formula & symmetry & case & theory & remark & result \\
\hline
C(001) (diamond structure)/AgMg(110) interface & - & - & ML-r²SCAN+rVV10 & this method failed a lab check & reversible work per unit area to separate the interface into two free surfaces 2.44 J/m² \\
amorphous Zr-H-N (36 at.% H and 8 at.% N, balance Zr, density 1.968 g/cm³) & - & - & ML-r²SCAN+rVV10 & a learned potential made the glass & energy of formation from the elements -0.61 eV atom⁻¹ \\
amorphous Sb16As12Se47Te25 & - & - & ML-hybrid DFT (HSE06) & a learned potential made the glass & predicted band gap excluding tail states 1.52 eV \\
Ir2Ni15Co7Fe7 & P-43m & neutral point defect V_Ni, Ni-rich & ML-DFT (r2SCAN) & - & formation energy E_f 1.29 eV \\
K2Rb2SrMnF16 & P-1 & - & ML-hybrid DFT (HSE06) & - & predicted E_gap 2.31 eV \\
amorphous Al-Ba-O (cation ratio Al:Ba = 87:13) & - & - & ML-r²SCAN+rVV10 & a learned potential made the glass & mass density 3.49 g/cc \\
GaInSc2KF13 & P-1 & (001) facet & ML-DFT (r2SCAN) & - & surface energy σ 0.40 J/m² \\
In0.375Al0.625As0.375P0.625/ZnSe1−xTex (x = 0.1875) heterostructure on GaAs(110) & - & - & ML-HSE06 with spin–orbit coupling & this method failed a lab check & valence band offset Ev(In0.375Al0.625As0.375P0.625) − Ev(ZnSe0.8125Te0.1875) 0.08 eV \\
GaAs1−xPx (x = 0.375)/In0.25Al0.75As0.9375P0.0625 heterostructure on AlAs0.25P0.75(110) & - & - & ML-HSE06 with spin–orbit coupling & this method failed a lab check & conduction band offset Ec(In0.25Al0.75As0.9375P0.0625) − Ec(GaAs0.625P0.375) -0.54 eV \\
Nb3Cu2Si3Ru & Pmma & - & ML-DFT (r2SCAN) & - & bulk elastic modulus 209 GPa \\
Sn2ZnPtSc4 & R-3m & - & ML-DFT (r2SCAN) & - & Drude plasma energy ħΩ_p 2.76 eV \\
IrIn3Sb5 & Pmmm & - & ML-DFT (r2SCAN) & - & predicted E_gap 0.00 eV \\
Li3VF6 & Pna21 & - & ML-hybrid DFT (HSE06) & - & ε_inf 2.14 \\
BiKP2S7 & P21/c & (001) facet, from the bulk band edges & ML-hybrid DFT (HSE06) & - & E_vac − E_VBM 6.47 eV \\
indium manganite (MnInO3) & P63cm & point defect Al_In & an ML model of the study of a defect (r²SCAN, against HSE06's band edges, with one trapped carrier's self-interaction removed) & further charges may be stable & defect formation energy E_f (EF at midgap, most favorable chemical potentials) 0.54 eV \\
Mo2C(101) (Pbcn) grown on Co2B(110) (I4/mcm), lattice match 4 & - & - & ML-r²SCAN+rVV10 & this method failed a lab check & work per unit area to separate the interface into two free surfaces 5.26 J/m² \\